According to ML-r2SCAN, HfS5Sc2 [Cmcm] has a G of 30.2 GPa.

According to ML-r2SCAN, a single Ni ↔ Dy site swap in DyNi2Rh2S3 [P2_13] (charge: 0) has a ΔE for site exchange of a nearby atom pair of 3.34 eV.

According to ML-r²SCAN+rVV10, CsCl(110) (Pm-3m) on top of Nb5Se4(100) (I4/m), coincidence cell 3 (remark: this method failed a lab check) has an interface separation energy of 0.33 J m-2.

At the ML-r2SCAN level, Co2NiPb3Zr5 [Cm] shows a formation energy from the elements of -0.31 eV/atom.

At the ML-r2SCAN level, MgTa6W5 [Amm2] shows a bulk elastic modulus of 216 GPa.

According to an ML model of a dielectric-dependent hybrid + SOC, the β-Al1.25In0.25Ga0.5O3–β-Al0.75In0.5Ga0.75O3 heterointerface on a (−201) β-Al0.75In0.5Ga0.75O3 substrate (remark: this method failed a lab check) has an Ec(β-Al0.75In0.5Ga0.75O3) - Ec(β-Al1.25In0.25Ga0.5O3) of -0.42 eV.

At the ML-r²SCAN+rVV10 on a learned potential's paths level, S migration by the interstitial mechanism in Ba3Sr2S5 [Pba2] (path: the easiest) shows a diffusion barrier of 0.50 eV.

According to ML-r2SCAN, Ni3Mo on top of amorphous SiO2 (remark: a learned potential made the glass; this method failed a lab check) has an effective work function of 4.36 eV.

According to ML-r2SCAN, the (102) surface of B2CrFe [Amm2] has a workfunction of 4.84 eV.

At the ML-HSE06 level, the (111) surface of MgMnF4 [C2/c] (from the bulk band edges) shows an ionization energy of 7.39 eV.

At the ML-r2SCAN level, ScMgInGe2 [P3m1] shows a bulk elastic modulus of 67 GPa.

According to ML-DD-RSH-CAM, a Na dopant on a Mg site in As2Ca2Mg [Cmc2_1] (remark: further charges may be stable) has an acceptor ionization energy (0/-1) of 0.08 eV.

According to ML-r2SCAN, BeAlSiAs3 [C2] has a bulk elastic modulus of 80 GPa.

According to ML-r²SCAN+rVV10 with HSE06 band edges, ZrSe3 monolayer supported on Zn(10-10) (remark: this method failed a lab check) has an Ec − EF at the interface of 0.38 eV.

At the ML-r2SCAN level, In8Te [P-62m] shows a resistivity ρ at 300 K of 35.7 μΩ·cm.

According to ML-r2SCAN, Ca4PtRh [I4_1/a] has an orientation-averaged linear expansion coefficient α(300 K) of 13.7 ppm/K.

At the ML-HSE06 level, the (010) surface of AgFeNiO5Sn [Cmc2_1] (from the bulk band edges) shows an ionization energy of 6.45 eV.

At the ML-r²SCAN+rVV10 with HSE06 band edges level, the ZrO2(100) (P4_2/nmc)/InF3(01-12) (R-3c) heterojunction, coincidence cell 2 shows an Ev(ZrO2) - Ev(InF3) of 3.76 eV.

At the ML-r2SCAN level, the (0001) surface of Al2RbS6Sc [P6_3/mcm] shows a surface energy per unit area of 0.18 J m-2.

At the ML-r²SCAN+rVV10 level, Cs2Ge3H5La3Zn3 [P-6] shows a mh of 0.91 m_e.

At the ML-r2SCAN level, Al2Ga3Nb3 [P6_3/mmc] shows a resistivity ρ at 300 K of 44.2 μΩ·cm.

At the ML-r2SCAN level, La5MgCu3P8 [P4/nmm] shows a formation energy from the elements of -1.17 eV/atom.

According to ML-r2SCAN, AlTa on top of amorphous ZrO2, with 2 interfacial O atoms per nm² (remark: a learned potential made the glass) has a W_sep (unrelaxed) of 3.08 J m-2.

At the ML-r2SCAN level, Ba2F6Zn [P2_1/c] shows an electronic dielectric constant of 2.35.

According to ML-r²SCAN+rVV10 with HSE06 band edges, an In dopant on a Zn site in defect chalcopyrite zinc aluminum telluride (Δμ at the growth limit of lowest defect ΔHf) (remark: further charges may be stable) has a formation energy (EF = Eg/2) of 0.35 eV.

At the ML-r2SCAN level, NbC [Cmcm] shows a resistivity ρ at 300 K of 24.4 μΩ·cm.

At the ML-r2SCAN level, Ti4N3 [P63mc] shows an orientation-averaged linear expansion coefficient α(300 K) of 6.4 ppm/K.

According to ML-HSE06 + SOC, MgSe/Al0.375Ga0.625As on GaAs(001) (remark: this method failed a lab check) has an Ev(MgSe) - Ev(Al0.375Ga0.625As) of -1.66 eV.

At the ML-r2SCAN level, La at infinite dilution in tin [I4_1/amd] shows a solution energy referenced to the solute's elemental chemical potential of -1.61 eV.

At the ML-r²SCAN+rVV10 level, Y2SiO5(001) covered by Ba(110) (remark: this method failed a lab check) shows a work of interfacial separation per unit area of 1.00 J m-2.

At the ML-r²SCAN+rVV10 level, non-crystalline Si0.58Al0.31P0.06Ti0.05O1.875 (remark: a learned potential made the glass) shows a ΔE_form of -2.99 eV/atom.

According to ML-r2SCAN, the (11-1) surface of Ga16In8N23P [Pm] has a surface energy per unit area of 1.56 J m-2.